A fitted model's guesses for materials that may not exist.

Calculations on N on O's site in Bi2ZnZrO6 in R3 with ML-DD-RSH-CAM (remark: further charges may be stable) yield an E(0/-1) - E_VBM of 1.89 eV.
Calculations on a substitutional vanadium impurity at the In site in lithium indium selenide Li5InSe4 in No. 59 with ML-hybrid DFT (HSE06) (remark: further charges may be stable) yield an E(0/-1) - E_VBM of 2.56 eV.
Calculations on N_O in AlPO4 in No. 152 with ML-hybrid DFT (HSE06) (remark: further charges may be stable) yield an E(0/-1) - E_VBM of 3.59 eV.
With ML-hybrid DFT (HSE06), we obtain for F vacancy in SnF4 in I4/mmm (remark: further charges may be stable) an E(0/-1) - E_VBM of 4.58 eV.
Calculations on V_Sn in zirconium tin molybdenum oxide Zr12Sn3MoO32 in No. 217 with ML-r²SCAN with HSE06 band edges (remark: further charges may be stable) yield an E(0/-1) - E_VBM of 1.07 eV.
Calculations on V_B in BAlAs2 in No. 160 with ML-hybrid DFT (HSE06) (remark: further charges may be stable) yield an E(0/-1) - E_VBM of 0.44 eV.
With ML-r²SCAN with HSE06 band edges, we obtain for Sb on Ga's site in GaAl7Sb8 in Cm (remark: further charges may be stable) an E(0/-1) - E_VBM of 1.47 eV.
Calculations on V_S in Rb2TeS in No. 160 with ML-hybrid DFT (HSE06) (remark: further charges may be stable) yield an E(0/-1) - E_VBM of 1.86 eV.
With ML-hybrid DFT (HSE06), we obtain for interstitial Cu in Zn4RhTaO8 in Cmmm (remark: further charges may be stable) an E(0/-1) - E_VBM of 2.83 eV.
Calculations on V_O in sodium cobalt oxide Na2CoO2 in No. 36 with ML-DD-RSH-CAM (remark: further charges may be stable) yield an E(0/-1) - E_VBM of 4.51 eV.
With ML-DD-RSH-CAM, we obtain for S on P's site in Rb5AgP2 in R-3m (remark: further charges may be stable) an E(0/-1) - E_VBM of 2.01 eV.
With ML-r²SCAN with HSE06 band edges, we obtain for Nb on Zr's site in NiZrNb2O8 in P2 (remark: further charges may be stable) an E(0/-1) - E_VBM of 3.97 eV.
With ML-r²SCAN+rVV10 with HSE06 band edges, we obtain for As_S in strontium tin sulfide SrSnS2 in No. 123 (remark: further charges may be stable) an E(0/-1) - E_VBM of 0.00 eV.
With ML-hybrid DFT (HSE06), we obtain for Sn_Sb in BiSbO4 in No. 15 (remark: further charges may be stable) an E(0/-1) - E_VBM of 0.73 eV.
With ML-r²SCAN with HSE06 band edges, we obtain for Cr_Ga in gallium indium phosphide GaIn4P5 in No. 44 (remark: further charges may be stable) an E(0/-1) - E_VBM of 1.02 eV.
Calculations on Sn_As in Al2CdGeAs4 in No. 121 with ML-DD-RSH-CAM (remark: further charges may be stable) yield an E(0/-1) - E_VBM of 0.78 eV.